# Surrogate-model predictions for real and hypothetical materials

Task: estimate the ML-DFT-HSE06 result for monoclinic Fe$_3$OF$_5$ (Pm, no. 6).
Answer: electronic permittivity 3.0

Task: estimate the ML-DFT-HSE06 result for Ga2Po5 (I4/m).
Answer: electronic permittivity 17

Q: What does ML-DFT-r2SCAN give for triclinic Ga$_4$Sr$_3$O$_9$ (P-1, no. 2)?
A: The electronic permittivity is 3.1.

Task: estimate the ML-r²SCAN and r²SCAN+rVV10 result for triclinic Cs$_2$Si$_2$Hg$_3$TeS$_7$ (P-1, no. 2).
Answer: electronic permittivity 4.9

Q: What does ML-PBE0 give for tetragonal Mn$_3$Ca$_3$GeBO$_{13}$ (P4/mmm, no. 123)?
A: The electronic permittivity is 5.9.

Task: estimate the ML-DFT-HSE06 result for RbH3P2O6 (P-1).
Answer: electronic permittivity 2.3

Q: What does ML-DFT-HSE06 give for orthorhombic ZrNa$_{12}$GeO$_{10}$ (Pmn2$_1$, no. 31)?
A: The electronic permittivity is 2.6.

Task: estimate the ML-PBEsol+U result for Ba3Al2F12 (Pnnm).
Answer: electronic permittivity 2.3

Q: What does ML-DFT-r2SCAN give for Th6PoTe2C3O3 (P21/c)?
A: The electronic permittivity by r2SCAN is 10.

Task: estimate the ML-HSEsol result for monoclinic Al$_3$InTe$_4$ (Cm, no. 8).
Answer: electronic permittivity 7.3

Task: estimate the ML-DFT-HSE06 result for triclinic AlMgYSr$_8$GeO$_{15}$ (P-1, no. 2).
Answer: electronic permittivity 3.4

Q: What does ML-r²SCAN+U and HSE06 give for monoclinic VZnLiF$_6$ (C2/c, no. 15)?
A: The electronic permittivity is 2.3.

Q: What does ML-DFT-HSE06 give for monoclinic Ba$_4$SI$_6$O$_4$ (C2/m, no. 12)?
A: The electronic permittivity is 3.7.

Task: estimate the ML-DFT-r2SCAN result for orthorhombic LiKSe (Pnma, no. 62).
Answer: electronic permittivity by r2SCAN 3.7

Task: estimate the ML-r²SCAN+U and HSE06 result for trigonal Mo$_5$HfY$_{18}$O$_{36}$ (P-3, no. 147).
Answer: electronic permittivity 4.2

Q: What does ML-DFT-HSE06 give for triclinic Ga$_6$CdSrK$_2$O$_{12}$ (P1, no. 1)?
A: The electronic permittivity is 3.0.

Task: estimate the ML-DFT-r2SCAN result for KBiO3 (Pnma).
Answer: electronic permittivity by r2SCAN 4.8

Task: estimate the ML-HSE06, on the structure from r²SCAN+rVV10 result for orthorhombic FeK$_4$Te$_3$ (Pna2$_1$, no. 33).
Answer: electronic permittivity in HSE06 4.1

Q: What does ML-r²SCAN+U and HSE06 give for monoclinic Se$_2$YSbO$_6$ (C2/m, no. 12)?
A: The electronic permittivity is 3.8.

Task: estimate the ML-DFT-r2SCAN result for trigonal Si$_3$Sb$_3$P$_3$W$_2$Se (P3m1, no. 156).
Answer: electronic permittivity 14

Q: What does ML-r²SCAN+U and HSE06 give for orthorhombic Pt$_2$CuSrO$_6$ (Cmmm, no. 65)?
A: The electronic permittivity is 6.5.

Task: estimate the ML-DFT-r2SCAN result for monoclinic SmLiP$_4$O$_{12}$ (C2/c, no. 15).
Answer: electronic permittivity 2.6

Q: What does ML-DFT-r2SCAN give for Zn4In2CO8 (Cc)?
A: The electronic permittivity is 4.3.

Q: What does ML-DFT-HSE06 give for Ca4SeBr6 (Imm2)?
A: The electronic permittivity is 3.4.

Task: estimate the ML-r²SCANh result for triclinic Y$_4$Sb$_2$O$_9$ (P1, no. 1).
Answer: electronic permittivity 3.8

Q: What does ML-DFT-r2SCAN give for trigonal Ac$_2$O$_2$S (P-3m1, no. 164)?
A: The electronic permittivity by r2SCAN is 4.5.

Task: estimate the ML-r²SCAN+U+rVV10 and HSE06 result for triclinic Sr$_{10}$H$_{16}$CoO$_{10}$ (P-1, no. 2).
Answer: electronic permittivity 3.0

Task: estimate the ML-DFT-r2SCAN result for tetragonal ZrSr$_2$O$_4$ (I4/mmm, no. 139).
Answer: electronic permittivity by r2SCAN 3.9

Q: What does ML-DFT-r2SCAN give for cubic Sr$_3$O$_7$ (I-43d, no. 220)?
A: The electronic permittivity is 3.0.

Q: What does ML-r²SCAN and r²SCAN+rVV10 give for monoclinic WVNaRb$_4$O$_4$F$_8$ (Cm, no. 8)?
A: The electronic permittivity is 2.4.

Task: estimate the ML-DFT-HSE06 result for cubic Al$_5$Bi$_3$O$_{12}$ (Ia-3d, no. 230).
Answer: electronic permittivity 4.4

Task: estimate the ML-DFT-r2SCAN result for trigonal SnSrTeO$_6$ (P312, no. 149).
Answer: electronic permittivity 3.2